Learned estimates of DFT results for possibly hypothetical materials (not calculations)

compound; space group; system; functional; result
RaAl4O7; Pnma; -; ML-r2SCAN; mean lattice thermal conductivity with one isotope of each element at 300 K by the Boltzmann equation in r2SCAN 2.0 W/(m K)
Cu2SiO3; Pmmn; at 300 K; ML-r2SCAN; isotopically pure lattice thermal conductivity 5 W/(m K)
MgGa2GeN4; I-42m; at 300 K; ML-r2SCAN; isotopically pure lattice thermal conductivity 100 W/(m K)
Zn2NiO4; P4_122; at 300 K; ML-r²SCAN+U; isotopically pure lattice thermal conductivity 17 W/(m K)
Mg2CO4; Fd-3m; temperature: 300; ML-r2SCAN; mean lattice thermal conductivity with one isotope of each element at 300 K by the Boltzmann equation in r2SCAN 21 W/(m K)
Lu3AlO6; Ia-3; at 300 K; ML-r2SCAN; isotopically pure lattice thermal conductivity 7 W/(m K)
AgMnPaS4; Imma; temperature: 300; ML-r²SCAN+rVV10; mean lattice thermal conductivity with one isotope of each element at 300 K by the Boltzmann equation in r2SCAN 1.4 W/(m K)
PtSi3O8; Cmmm; temperature: 300; ML-r2SCAN; mean lattice thermal conductivity with one isotope of each element at 300 K by the Boltzmann equation in r2SCAN 55 W/(m K)
RbLuZnTe3; Cmcm; -; ML-r²SCAN+rVV10; mean lattice thermal conductivity with one isotope of each element at 300 K by the Boltzmann equation in r2SCAN 1.2 W/(m K)
AgInGa4Se8; C2; at 300 K; ML-r²SCAN+rVV10; isotopically pure lattice thermal conductivity 2.4 W/(m K)
Mg2FeH6; Fm-3m; at 300 K; ML-r2SCAN; isotopically pure lattice thermal conductivity 9 W/(m K)
Nd2CO5; Pnma; at 300 K; ML-r2SCAN; isotopically pure lattice thermal conductivity 3 W/(m K)
C17H21N; P-1; at 300 K; ML-r2SCAN; isotopically pure lattice thermal conductivity 1.5 W/(m K)
RbNa2AuO2; Pnnm; at 300 K; ML-r2SCAN; isotopically pure lattice thermal conductivity 1.7 W/(m K)
Be3Al2InAg3Te9; Cm; at 300 K; ML-r²SCAN+rVV10; isotopically pure lattice thermal conductivity 2.5 W/(m K)
Ca3Gd4O9; R3; at 300 K; ML-r2SCAN; isotopically pure lattice thermal conductivity 2.1 W/(m K)